Estimates from a network trained on simulations for known or invented materials

compound & symmetry & system & theory & remark & result \\
\hline
double-layer GaTe & - & - & ML-r²SCAN+rVV10 & this method failed a lab check & work of separation 0.232 J/m² \\
orthorhombic Bi$_3$FeO$_3$Rh$_2$Se$_4$Te$_2$ & Cmmm & - & ML-DFT (r2SCAN) & - & bulk modulus 71 GPa \\
interface of Si$_{1-x}$Ge$_x$ (x = 0.21875) with Si$_{1-x}$Ge$_x$ (x = 0.4375) on a (001) Si$_{0.25}$Ge$_{0.75}$ substrate & - & - & ML-HSE06+SOC & this method failed a lab check & electron barrier from the first layer into the second 0.21 eV \\
Tl4Ni7(PO4)6 & Cm & - & ML-hybrid DFT (HSE06) & - & electronic permittivity 3.47 \\
NaSr2TcO6 & P21/c & - & ML-hybrid DFT (HSE06) & - & formation energy -2.10 eV per atom \\
bcc Ga & Im$\bar{3}$m & dilute Nb solute & ML-DFT (r2SCAN) & - & heat of solution from its element -0.55 eV \\
Ti4ZnCo6Au & P4/mmm & - & ML-DFT (r2SCAN) & - & plasma frequency 2.83 eV \\
Zr2In2SiGePt2 & P-3m1 & - & ML-DFT (r2SCAN) & - & estimated band gap 0.00 eV \\
monoclinic ordered Mg$_{0.125}$Zn$_{0.875}$O & Cm & aluminum dopant on a zinc site & ML-r²SCAN with HSE06 band edges & further charges may be stable & transition level above valence band (+1/0) 2.78 eV \\
tetragonal Nb$_4$O & I4/mmm & - & ML-DFT-PBEsol & - & estimated band gap 0.00 eV \\
orthorhombic Mn$_2$Na$_2$Te$_5$ & Pmmn & - & ML-DFT (r2SCAN) & - & formation energy -0.61 eV per atom \\
Si$_{22.1}$Al$_{13.9}$Sr$_{4.9}$O$_{37.2}$N$_{21.9}$ glass & - & - & ML-hybrid DFT (HSE06) & a learned potential made the glass & estimated gap with tail states 4.32 eV \\
cubic Al$_4$NbY & F$\bar{4}$3m & (100) face & ML-DFT (r2SCAN) & - & surface energy 1.72 J/m² \\
interface of In$_{0.1875}$Al$_{0.125}$Ga$_{0.6875}$As$_{0.625}$P$_{0.375}$ with ZnS$_{0.3125}$Se$_{0.625}$Te$_{0.0625}$ on a (110) GaAs substrate & - & - & ML-HSE06+SOC & this method failed a lab check & electron barrier from the first layer into the second -0.12 eV \\
Nb$_3$Ir/SiGe(110) contact & - & - & ML-r²SCAN with HSE06 band edges & this method failed a lab check & electron barrier 0.60 eV \\
monoclinic CaSiZn$_3$ & P2/m & (100) face & ML-DFT (r2SCAN) & - & work function 3.76 eV \\